# Output of a DFT surrogate for materials that may not exist (not simulated directly)

We ran ML-HSE on a Cd_Ga center in Cd4InGaAg2S8 (No. 82) (remark: further charges may be stable) and found that its acceptor ionization energy (0/-1) is 0.20 eV.
We ran ML-r²SCAN on the amorphous SiO2/HfO2 interface modified by an oxide layer of 50 at.% Sc and 50 at.% Y on a cation basis (remark: a learned potential made the glass; this method failed a lab check; the HfO2 is largely crystalline) and found that its ΔVt is -0.261 V.
We ran ML-r2SCAN+rVV10 with HSE06 band edges on interstitial H in BiIn3S4 (Cc) (in the growth that favours it most) (remark: further charges may be stable) and found that its formation energy (EF = Eg/2) is 0.51 eV.
We ran ML-r2SCAN+rVV10 on Sn0.61Hf0.19Zn0.11Zr0.09O1.89 glass (remark: a learned potential made the glass) and found that its mass density is 6.97 g/cc.
When the (10-12) surface of TaTi2GeC2 (P63/mmc) is calculated with ML-r²SCAN, the specific surface energy is 2.22 J m⁻².
We ran ML-r²SCAN on the Y2Ni4GaGe3(112) surface (No. 115) and found that its work function Φ is 4.12 eV.
When a Zr_Pb center in Pb2ZrSe4 (No. 55) is calculated with ML-r2SCAN with HSE06 band edges (remark: further charges may be stable), the E(+1/0) - E_VBM is 1.20 eV.
When ZnNiCr4S8 (No. 216) is calculated with ML-r²SCAN, the formation energy per atom is -0.98 eV per atom.
We ran ML-r²SCAN on Mg7ZrSbO6N3 (P3m1) and found that its predicted bandgap energy is 1.03 eV.
We ran ML-r2SCAN+rVV10 on Au3C2I6Cl9 (P21/c) and found that its average lattice thermal conductivity κL at 300 K without isotope scattering (Boltzmann transport equation, r2SCAN) is 0.35 W/m-K.
We ran ML-r²SCAN on a Ba3Ta/HfO2 stack (remark: a learned potential made the glass; this method failed a lab check) and found that its effective work function is 3.25 eV.
We ran ML-r2SCAN with HSE06 band edges on a V_P center in Si2B11P (No. 8) (at the chemical potential limit most favorable to the defect) (remark: further charges may be stable) and found that its formation energy (EF = Eg/2) is 3.97 eV.